Throughout this document, values are a machine-learned model's estimates of what the named functional would produce, not calculations or measurements. Some random noise has been added.

Result for an interstitial Co atom at an interface site in the NbC/Si(001) stack (remark: an idealized interface), ML-estimated r2SCAN level, interfacial dopant segregation energy: -2.98 eV.
The short answer is that the ML-estimated HSE06 cumulative binding energy for a vacant site bordered by two In and one Ge in substitutional positions in silicon (remark: all defects neutral) is 4.23 eV.
For WGe2 on Ge(111) with a single As atom replacing Ge at the interface (remark: an idealized interface), ML-estimated r2SCAN gives the interface segregation energy (referenced to the dopant inside the semiconductor, negative if the best interface site attracts it) as -1.1 eV.
The value we adopt for the ML-estimated HSE06 incremental interstitial binding energy of a monovacancy with one In substituted in its first shell in Ge (Fd-3m) after capturing Nb at an interstitial site (remark: all defects neutral) is 2.4 eV.
The pair stabilization energy (energy saved by combining two neutral defects into a neutral complex) for a single Hf interstitial and F at an interstitial site side by side in bulk 2H-WS2, according to ML-estimated HSE06, is 2.2 eV.
Note that the ML-estimated HSE06 neutral complex binding energy for N at a site normally held by S adjacent to a single Zn adatom in monolayer WS2 is 3.1 eV.
Our ML-estimated r2SCAN estimate of the interfacial work of separation for an overlayer of Cu(001) on aluminium diboride-type MgB2(10-11) with 8.7e14 O atoms per square centimetre at the buried interface (remark: not checked against measurements) is 0.79 J/m².
